Surrogate-model predictions

* C (Fd-3m), Si-on-C substitution adjacent to substitutional Pt on the C site: ML-HSE06 (remark: shallow levels aren't counted) 0/-1 ionization level above the VBM 3.13 eV